Neural-network predictions for materials that may not exist

Q: What does ML-r2SCAN+rVV10 give for a-La₀.₈Zr₀.₂O₀.₈₈₅N₀.₄₇₇ (remark: a learned potential made the glass)?
A: The modulus of elasticity is 78 GPa.

Task: estimate the ML-r2SCAN+rVV10 result for amorphous Mg55Si38Al7 oxide (remark: a learned potential made the glass).
Answer: modulus of elasticity 106 GPa